Calculated results with some random noise added

Within approximate HSE06, an empty Si lattice site adjacent to the P_Si substitutional defect in silicon is found to have a depth of the 0/-1 level below the CBM of 0.52 eV.
Within approximate HSE06, a nearest-neighbor pair of the Ti vacancy and a F_O substitution in antiferrodistortive SrTiO3 (remark: sensitive to the host's soft mode; the perfect host can distort, which the reference lacks; the host may rearrange around F_O–v_Ti(+1); F_O–v_Ti can rearrange into a lower defect; the host may rearrange around v_Ti(0); v_Ti can rearrange into a lower defect) is found to have a stabilization energy of the pair in F_O(+1) + v_Ti(0) → F_O–v_Ti(+1) of 0.83 eV.
N-site S with an adjacent N vacancy in the +2 charge state in AlN (P63mc) (wurtzite) was studied in approximate HSE06 (remark: The guest and the vacancy have formal charges of one sign, so they may repel, and be kept together only by the definition), where its kinetic barrier to long-range diffusion (within the (0 0 1) plane) equals 4.65 eV.
Within approximate HSE06, the F-on-N substitution as a nearest neighbour of F at a site normally held by N in wurtzite GaN (P63mc) is found to have a binding energy (positive if they attract) (F_N(+2) + F_N(+2) → F_N–F_N(+4)) of -1.8 eV.
The nearest-neighbour configuration of Nb at a site normally held by Hf and one N atom in an interstitial position in monoclinic HfO2 was studied in approximate HSE06 (remark: Nb_Hf–N_i can rearrange into a lower defect; N_i can rearrange into a lower defect), where its binding energy for Nb_Hf(+1) + N_i(+3) → Nb_Hf–N_i(+4) equals -0.13 eV.
The B_Si-C_O pair in alpha-quartz SiO2 (P3221) was studied in approximate HSE06, where its position of the -1/-2 level above the VBM equals 6.23 eV.
Within approximate HSE06, Ge_int, q = +4 in SiC (F-43m) (3C) is found to have a migration barrier (in all three dimensions) of 4.22 eV.
F on the S sublattice as a nearest neighbour of the Cl_S substitutional defect in bulk 2H-MoS2 was studied in approximate HSE06, where its binding energy (Fermi level at the conduction band's bottom) equals 0.15 eV.
Zinc on the aluminum site beside a magnesium atom occupying an aluminum site in α-Al2O3 was studied in approximate HSE06, where its charge-neutral pair binding energy equals 0.36 eV.
Within approximate HSE06, a single Al atom replacing Ge adjacent to N at a site normally held by O in quartz-type GeO2 is found to have a ε(+1/0) − E_V of 2.18 eV.
Within approximate HSE06, Fe_B + V_B complex carrying total charge -3 in cubic BN (unpaired electrons: 1) is found to have a migration barrier (in all three dimensions) of 4.22 eV.
A Hf_La substitution next to N replacing an O atom in hexagonal La2O3 was studied in approximate HSE06 (remark: a level of Hf_La–N_O(-1) may be missing), where its (-1/-2) level measured from the valence band maximum equals 4.74 eV.
A complex of beryllium on the gallium site and a beryllium atom occupying a gallium site in CuAu-I ordered InGaAs2 (P-4m2) (an ordered alloy) was studied in approximate HSE06 (remark: Be_Ga–Be_Ga(-2) can rearrange into a lower defect), where its neutral complex dissociation energy equals 0.23 eV.
Within approximate HSE06, the nearest-neighbour configuration of a single Si atom replacing Ga and the H interstitial in β-Ga2O3 is found to have a reaction energy gain for Si_Ga(+1) + H_i(+1) + 2 e⁻ → Si_Ga–H_i(0) of 0.02 eV.
Oxygen replacing an arsenic atom in zinc-blende AlAs was studied in approximate HSE06, where its energy of the +1/0 transition above the valence band top equals 1.33 eV.
Within approximate HSE06, F on O's site next to a vacancy of Zr in zircon, ZrSiO4 is found to have a defect-pair binding energy for F_O(+1) + v_Zr(-2) → F_O–v_Zr(-1) of 1.86 eV.
Substitutional copper on the zinc sublattice beside chlorine substituting for oxygen in wurtzite ZnO (P63mc) was studied in approximate HSE06, where its fixed-charge binding energy (q = 0) equals 0.33 eV.
Within approximate HSE06, N occupying one Te site as a nearest neighbour of an empty Zn lattice site in ZnTe (F-43m) (remark: N_Te–v_Zn can rearrange into a lower defect) is found to have a charge-conserving binding energy for N_Te(-1) + v_Zn(0) → N_Te–v_Zn(-1) of -0.27 eV.
Si on the As sublattice immediately neighbouring a single C atom replacing As in zinc-blende GaAs was studied in approximate HSE06, where its binding energy (positive if they attract) (between neutral defects) equals 0.42 eV.
Within approximate HSE06, Ge vacancy in diamond-cubic Ge (Fd-3m) is found to have a transition level above valence band (-2/-3) of 0.65 eV.
Within approximate HSE06, Sr on Hf's site next to Y on Zr's site in Hf0.5Zr0.5O2 in hafnia's polar orthorhombic form, with Hf and Zr in alternate (001) planes is found to have a defect-pair binding energy for Sr_Hf(-2) + Y_Zr(-1) → Sr_Hf–Y_Zr(-3) of -0.38 eV.
Interstitially diffusing W carrying total charge +6 in hafnon, HfSiO4 was studied in approximate r2SCAN, where its migration barrier (along [0 0 1]) equals 1.34 eV.
A vacancy on the Te sublattice in the first coordination shell of a single Te vacancy in zinc-blende CdTe was studied in approximate HSE06, where its binding energy (positive if they attract) (v_Te(+2) + v_Te(+2) → v_Te–v_Te(+4)) equals -1.1 eV.
A complex of Ga at a Zr site and Ti in place of one Zr atom in baddeleyite (ZrO2) was studied in approximate HSE06 (remark: the host may rearrange around Ga_Zr–Ti_Zr(+1); the host may rearrange around Ga_Zr–Ti_Zr(+2)), where its location of ε(+2/+1) above the valence band edge equals 0.33 eV.
Within approximate HSE06, a vacancy on the F site beside a vacancy on the Ca site in fluorite CaF2 (remark: the host may rearrange around v_Ca–v_F(+2); a lower state of v_Ca–v_F(+2) may be missing; the host may rearrange around v_Ca(+1); a lower state of v_Ca(+1) may be missing) is found to have a fixed-charge binding energy (q = +2) of 0.05 eV.
Within approximate HSE06, the N_O-V_O pair in bixbyite Y2O3 is found to have a binding energy (positive if they attract) (N_O(-1) + v_O(+2) → N_O–v_O(+1)) of 0.75 eV.
An empty Si lattice site immediately neighbouring the B-on-Si substitution in zinc-blende SiGe (F-43m) (an ordered alloy) was studied in approximate HSE06 (remark: B_Si–v_Si can rearrange into a lower defect; B_Si(-1) can rearrange into a lower defect), where its equilibrium binding energy at mid-gap equals -0.29 eV.
The +1 state of mobile interstitial H in InGaZnO4 (P2/m) (ordered crystalline) was studied in approximate r2SCAN, where its activation energy for migration (along [0 1 0]) equals 0.49 eV.
Within approximate r2SCAN, substitutional Re on the Ta sublattice diffusing with a Ta vacancy in TaC (Fm-3m) (rock-salt) (remark: The lowest form has the vacancy as far from the guest as the definition allows, so they may repel, and be kept together only by the definition) is found to have a migration barrier (in all three dimensions) of 4.78 eV.
B at a Si site next to the N vacancy in Si2N2O (Cmc21) was studied in approximate HSE06 (remark: B_Si–v_N can rearrange into a lower defect), where its transition level for 0/-2 relative to the VBM equals 4.99 eV.
P on C's site next to interstitial H in diamond (C) was studied in approximate HSE06, where its binding energy for P_C(+1) + H_i(0) → P_C–H_i(+1) equals 0.02 eV.